| Compound | Functional | Remark | Static relative permittivity εr |
|---|---|---|---|
| amorphous Zr76Bi19Mo5 oxide | ML-r²SCAN | a learned potential made the glass | 24.4 |
| melt-quenched amorphous Sn–Ga–Hf–O (25.3 at.% Sn, 5.1 at.% Ga, 3.8 at.% Hf and 65.8 at.% O) | ML-r²SCAN | a learned potential made the glass | 14.7 |
| melt-quenched amorphous TaNH (atomic ratio Ta:N:H = 27:41:32, ρ = 2.312 g/cm³) | ML-r²SCAN | a learned potential made the glass | 15.8 |
| amorphous Si64La25Zr11 oxide | ML-r²SCAN | a learned potential made the glass | 9.9 |
| amorphous Pb45Hf32Al23 oxide | ML-r²SCAN | a learned potential made the glass | 18.4 |
| amorphous Zn65Ti35 oxide | ML-r²SCAN | a learned potential made the glass | 19.1 |
| melt-quenched amorphous Hf–Sr–Al–O (19.3 at.% Hf, 12.4 at.% Sr, 6.9 at.% Al and 61.4 at.% O) | ML-r²SCAN | a learned potential made the glass | 14.5 |
| melt-quenched amorphous Hf–Si–Zr–O–N (21.4 at.% Hf, 7.8 at.% Si, 4.8 at.% Zr, 62 at.% O and 4 at.% N) | ML-r²SCAN | a learned potential made the glass | 15.7 |
| melt-quenched amorphous In–Zn–Hf–O (23.1 at.% In, 14.3 at.% Zn, 4.6 at.% Hf and 58.1 at.% O) | ML-r²SCAN | a learned potential made the glass | 16.1 |
| amorphous Si91Co9 oxynitride with 5% N | ML-r²SCAN | a learned potential made the glass | 4.27 |
| melt-quenched amorphous Hf–Al–Ti–O (14.6 at.% Hf, 13.5 at.% Al, 7.5 at.% Ti and 64.4 at.% O) | ML-r²SCAN | a learned potential made the glass | 16.6 |
| melt-quenched amorphous SbTeSe (atomic ratio Sb:Te:Se = 34:16:50) | ML-r²SCAN | a learned potential made the glass | 32.2 |